As$_{5}$La$_{6}$Te (C2/m, No. 12) / ML-r2SCAN+rVV10 / estimated band gap 0.00 eV
Rb3NbS4 (Pnma) / ML-r2SCAN+rVV10 / estimated band gap 2.79 eV
Al$_{2}$Cd$_{3}$Hg$_{3}$Se$_{4}$Te$_{4}$ (P3m1, No. 156) / ML-r2SCAN+rVV10 / estimated band gap 0.15 eV
europium uranium oxide Eu$_{3}$UO$_{6}$ (P$\bar{6}$m2, No. 187) / ML-DFT (r2SCAN) / estimated band gap 0.00 eV